Machine-learning estimates, not calculations

compound, symmetry, case, functional, remark, result
bixbyite In2O3, -, N_O-Nb_In pair, surrogate DFT-HSE06, shallow levels aren't counted, trap level Et − Ev (+/3+) 0.95 eV
HfSiO4, I41/amd, Si on Hf's site next to W on Si's site, estimated DFT-HSE06, shallow levels aren't counted, trap level Et − Ev (2−/−) 5.39 eV
CuAu-I ordered In0.5Ga0.5As, "P-4m2, #115", "F_As-Vac_As pair, an ordered alloy", ML-DFT-HSE06, shallow levels aren't counted, trap level Et − Ev (2+/3+) 0.17 eV
rutile SnO2, P42/mnm, Mg on Sn's site next to interstitial Na, estimated DFT-HSE06, shallow levels aren't counted, trap level Et − Ev (0/+) 0.57 eV